Within ML-r2SCAN, glassy Nb0.44Ta0.37Ti0.13Zr0.06O2.405 (remark: a learned potential made the glass) is found to have a static dielectric constant of 22.1.
Within ML-r2SCAN, Sc2Ga3N5 (P63/mmc) is found to have a bulk modulus of 193 GPa.
monoclinic V10Fe2AgPt (Cm, #8) was studied in ML-r2SCAN, where its shear modulus equals 76 GPa.
TiNbO4 (P21/c) was studied in ML-r2SCAN+U, where its mean electron effective mass equals 1.17 electron masses.
cubic ordered In0.75Al1.25O3 (Ia-3d, #230) was studied in ML-r2SCAN, where its electronic permittivity by r2SCAN equals 3.59.
tetragonal ZrO2(100) on a D022 NbGa3(001) substrate was studied in ML-r2SCAN+rVV10 (remark: this method failed a lab check), where its work of separation equals 1.51 J/m².
IrSn2 on 6H-SiC(000-1) was studied in ML-r2SCAN with HSE06 band edges (remark: this method failed a lab check), where its electron barrier equals 1.24 eV.
Within ML-r2SCAN, the (11-20) surface of YVGa5 (R3m) is found to have a work function of 4.27 eV.
Within ML-r2SCAN+rVV10, orthorhombic Gd3NbO7(010) on a cubic BaMoO3(100) substrate (remark: this method failed a lab check) is found to have a work of separation of 1.57 J/m².
Within ML-r2SCAN, the rhombohedral InSiTe3(0001) surface (R-3, #148) is found to have a surface energy of 0.03 J/m².
The (001) surface of Cs2CdSnSe4 (I-42m) was studied in ML-r2SCAN+rVV10, where its ionization potential equals 3.72 eV.
Within ML-r2SCAN, a neutral missing Tm atom (v(Tm)) in monoclinic PrTmS3 (P21/m, #11) (μ_Tm at the Tm-rich limit) is found to have a formation energy of 8.69 eV.
Within ML-r2SCAN with HSE06's shift, glassy Sn0.23As0.26Sb0.06Te0.45 (remark: a learned potential made the glass; this method failed a lab check) is found to have an estimated Tauc gap of 0.40 eV.
rhombohedral Hf4Al3Re8B13 (R-3m, #166) was studied in ML-r2SCAN, quasi-harmonic to first order, where its mean linear thermal expansion at 300 K by r2SCAN equals 5.6 10⁻⁶/K.
YScO3/SrSnO3, strained to Ba0.5Ca0.5TiO3 (001) was studied in an ML model of a dielectric-dependent hybrid with spin–orbit coupling (remark: this method failed a lab check), where its hole barrier from the first layer into the second equals 0.85 eV.
Within ML-r2SCAN+rVV10, Ir(001)/Sc2O3(110) (bixbyite structure) (remark: this method failed a lab check) is found to have a work of separation of 1.77 J/m².
Within ML-HSE06, the monoclinic BaTeF6(100) surface (C2/m, #12) (from the bulk band edges) is found to have an ionization potential of 7.51 eV.
A neutral missing Pr atom (v(Pr)) in cubic Pr6Mg23Sb (Fm-3m, #225) (μ_Pr at the Pr-rich limit) was studied in ML-r2SCAN, where its formation energy equals 2.56 eV.
Within ML-r2SCAN+rVV10, the Ag_Ga + Ga_Ag antisite pair in monoclinic AgGaSeS (Cc, #9) (charge: 0) is found to have an energy to exchange two nearby atoms of 1.61 eV.
trigonal Sr6Ca2Y7Ga21Sn4 (P-3m1, #164) was studied in ML-r2SCAN, where its formation energy equals -0.64 eV per atom.
Within ML-r2SCAN+rVV10, amorphous Ga27As10Se41Te22 (remark: a learned potential made the glass) is found to have a Young's modulus of 25.9 GPa.
triclinic BaCo3O8 (P-1, #2) was studied in ML-PBEsol+U, where its electronic permittivity equals 9.9.
Sr2InAlSe5 (Cmc21) (at 300 K) was studied in ML-r2SCAN+rVV10, where its isotopically pure lattice thermal conductivity equals 1.05 W/(m K).
tetragonal Pr2Sn4Sb3 (I-4m2, #119) was studied in ML-r2SCAN, where its bulk modulus equals 56 GPa.